Machine-learning estimates, not calculations

| Crystal | Space group | Case | Functional | Binding energy (positive if they attract) (N_Si(-1) + Ti_Si(0) → N_Si–Ti_Si(-1)) [eV] |
|---|---|---|---|---|
| 4H-SiC | P63mc | N on Si's site next to Ti on Si's site | ML-predicted hybrid DFT (HSE06) | 0.68 |